# Approximate values from a learned model for possibly hypothetical materials (not calculations)

Within ML-r2SCAN+rVV10, amorphous 66.7SiO₂–14.7La₂O₃–11.3P₂O₅–7.3Al₂O₃ (mol%) (remark: a learned potential made the glass) is found to have a formation energy per atom (E_form) of -3.1 eV/atom. Within ML-r2SCAN+rVV10, amorphous 69.5Ga₂O₃–30.5SiO₂ (mol%) (remark: a learned potential made the glass) is found to have a formation energy per atom (E_form) of -2.2 eV/atom. amorphous 69SiO₂–19SrO–12TiO₂ (mol%) was studied in ML-r2SCAN+rVV10 (remark: a learned potential made the glass), where its formation energy per atom (E_form) equals -3.1 eV/atom. amorphous B72Ni28 oxynitride with 35% N was studied in ML-r2SCAN+rVV10 (remark: a learned potential made the glass), where its formation energy per atom (E_form) equals -1.7 eV/atom. Within ML-r2SCAN+rVV10, amorphous 55SiO₂–45ZnO (mol%) (remark: a learned potential made the glass) is found to have a formation energy per atom (E_form) of -2.5 eV/atom. a-Sr₀.₆₉Y₀.₂₁Ta₀.₁O₀.₅₀₂N₀.₅₀₂ was studied in ML-r2SCAN+rVV10 (remark: a learned potential made the glass), where its formation energy per atom (E_form) equals -2.1 eV/atom. a-Si₆₇H₂₅N₈ (ρ = 2.323 g/cm³) was studied in ML-r2SCAN+rVV10 (remark: a learned potential made the glass), where its formation energy per atom (E_form) equals 0.1 eV/atom. amorphous 64B₂O₃–36P₂O₅ (mol%) was studied in ML-r2SCAN+rVV10 (remark: a learned potential made the glass), where its formation energy per atom (E_form) equals -2.4 eV/atom. Within ML-r2SCAN+rVV10, amorphous Al59Ta34Ti7 oxide (remark: a learned potential made the glass) is found to have a formation energy per atom (E_form) of -3.1 eV/atom. amorphous Ta96Mg4 oxide was studied in ML-r2SCAN+rVV10 (remark: a learned potential made the glass), where its formation energy per atom (E_form) equals -3.0 eV/atom. amorphous Y7Se93 was studied in ML-r2SCAN+rVV10 (remark: a learned potential made the glass), where its formation energy per atom (E_form) equals -0.1 eV/atom. Ni₆₉C₃₁ amorphous alloy (ρ = 2.161 g/cm³) was studied in ML-r2SCAN+rVV10 (remark: a learned potential made the glass), where its formation energy per atom (E_form) equals 0.3 eV/atom. amorphous As14S80Se6 was studied in ML-r2SCAN+rVV10 (remark: a learned potential made the glass), where its formation energy per atom (E_form) equals 0.0 eV/atom. a-Ge₃₃As₁₅S₅₂ was studied in ML-r2SCAN+rVV10 (remark: a learned potential made the glass), where its formation energy per atom (E_form) equals -0.2 eV/atom. Within ML-r2SCAN+rVV10, amorphous Si92Y8 oxynitride with 93% N (remark: a learned potential made the glass) is found to have a formation energy per atom (E_form) of -1.3 eV/atom. a-Ge₂₃As₁₆Sb₇Te₅₄ was studied in ML-r2SCAN+rVV10 (remark: a learned potential made the glass), where its formation energy per atom (E_form) equals 0.1 eV/atom. amorphous Zn83Si10Sn7 oxide was studied in ML-r2SCAN+rVV10 (remark: a learned potential made the glass), where its formation energy per atom (E_form) equals -1.8 eV/atom. Within ML-r2SCAN+rVV10, a-B₇₉H₂₁ (ρ = 2.384 g/cm³) (remark: a learned potential made the glass) is found to have a formation energy per atom (E_form) of 0.2 eV/atom. amorphous 30.1Nb₂O₅–54.5TiO₂–9.8Sc₂O₃–5.6ZrO₂ (mol%) was studied in ML-r2SCAN+rVV10 (remark: a learned potential made the glass), where its formation energy per atom (E_form) equals -3.2 eV/atom. amorphous Fe88B8Co4 was studied in ML-r²SCAN (remark: a learned potential made the glass), where its formation energy per atom (E_form) equals 0.1 eV/atom. a-B₆₀H₄₀ (ρ = 2.102 g/cm³) was studied in ML-r2SCAN+rVV10 (remark: a learned potential made the glass), where its formation energy per atom (E_form) equals 0.1 eV/atom. Within ML-r2SCAN+rVV10, amorphous 75.8HfO₂–24.2Al₂O₃ (mol%) (remark: a learned potential made the glass) is found to have a formation energy per atom (E_form) of -3.6 eV/atom. amorphous Si24Ti19S50Te7 was studied in ML-r2SCAN+rVV10 (remark: a learned potential made the glass), where its formation energy per atom (E_form) equals -0.8 eV/atom. Within ML-r2SCAN+rVV10, a-Sb₃₅Te₅₆Se₉ (remark: a learned potential made the glass) is found to have a formation energy per atom (E_form) of 0.0 eV/atom. a-Zr₂₆N₂₈Pd₃₇Ti₉ was studied in ML-r²SCAN (remark: a learned potential made the glass), where its formation energy per atom (E_form) equals -1.0 eV/atom. Within ML-r²SCAN, Fe₆₀Co₂₄Zr₁₁B₅ amorphous alloy (remark: a learned potential made the glass) is found to have a formation energy per atom (E_form) of 0.0 eV/atom. Within ML-r²SCAN, a-Co₅₈B₃₇P₅ (remark: a learned potential made the glass) is found to have a formation energy per atom (E_form) of -0.1 eV/atom. Co₆₇B₂₃Nb₁₀ amorphous alloy was studied in ML-r²SCAN (remark: a learned potential made the glass), where its formation energy per atom (E_form) equals 0.0 eV/atom. amorphous B41Hf35Cu12Mo12 was studied in ML-r²SCAN (remark: a learned potential made the glass), where its formation energy per atom (E_form) equals -0.3 eV/atom. Fe₅₄W₂₉P₁₇ amorphous alloy was studied in ML-r²SCAN (remark: a learned potential made the glass), where its formation energy per atom (E_form) equals 0.1 eV/atom. Within ML-r²SCAN, Zn₇₇Hf₁₅Cr₈ amorphous alloy (remark: a learned potential made the glass) is found to have a formation energy per atom (E_form) of 0.0 eV/atom. amorphous 47.3TiO₂–20.6P₂O₅–19.8B₂O₃–12.2Al₂O₃ (mol%) was studied in ML-r2SCAN+rVV10 (remark: a learned potential made the glass), where its formation energy per atom (E_form) equals -2.8 eV/atom.